Approximate values: calculated results with some random noise added.

In the approximate r²SCAN+rVV10 with HSE06 band edges description of WTeSe on MoTe2 (remark: this method failed a lab check: barrier for holes), the valence-band edge of the bottom layer above that of the top layer is 0.43 eV.
Checked the approximate r²SCAN+rVV10 with HSE06 band edges valence-band edge of the bottom layer above that of the top layer for a vertical PtSeTe/Mo$_{0.25}$W$_{0.75}$Se$_2$ heterostructure of monolayers (remark: this method failed a lab check: barrier for holes) and got about -0.3 eV.
The entry for a vertical MoSeTe/Mo$_{0.5}$W$_{0.5}$Se$_2$ heterostructure of monolayers (remark: this method failed a lab check: barrier for holes) records the approximate r²SCAN+rVV10 with HSE06 band edges valence-band edge of the bottom layer above that of the top layer as -0.23 eV.
The approximate r²SCAN+rVV10 with HSE06 band edges result for the valence-band edge of the bottom layer above that of the top layer of a vertical MoSeTe/PdSe$_2$ heterostructure of monolayers (remark: this method failed a lab check: barrier for holes) is about -0.45 eV.
Q: What is the approximate r²SCAN+rVV10 with HSE06 band edges valence-band edge of the bottom layer above that of the top layer for a vertical WS$_2$/MoSi$_2$N$_4$ heterostructure of monolayers (remark: this method failed a lab check: barrier for holes)? A: about -0.34 eV.
Going by approximate r²SCAN+rVV10 with HSE06 band edges, the valence-band edge of the bottom layer above that of the top layer for arsenene on MoSi2N4 (remark: this method failed a lab check: barrier for holes) should be 0.22 eV.
The predicted valence-band edge of the bottom layer above that of the top layer for a vertical WTeSe/GeSe heterostructure of monolayers (remark: this method failed a lab check: barrier for holes), using approximate r²SCAN+rVV10 with HSE06 band edges, is 0.56 eV.
Next is LaOI on HfNCl (remark: this method failed a lab check: barrier for holes), where approximate r²SCAN+rVV10 with HSE06 band edges puts the valence-band edge of the bottom layer above that of the top layer at about -0.5 eV.
Approximate r²SCAN+rVV10 with HSE06 band edges valence-band edge of the bottom layer above that of the top layer for a vertical MgCl$_2$/MoS$_2$ heterostructure of monolayers (remark: this method failed a lab check: barrier for holes): 2.88 eV.
Next is a vertical Bi$_2$Te$_2$Se/HfNI heterostructure of monolayers (remark: this method failed a lab check: barrier for holes), where approximate r²SCAN+rVV10 with HSE06 band edges puts the valence-band edge of the bottom layer above that of the top layer at about 0.18 eV.
